At the ML-r2SCAN+rVV10 level, tetragonal Sr₃H₁₈WC₁₄O₁₂ (I4/mcm, #140) shows a modulus of rigidity of 17.3 GPa.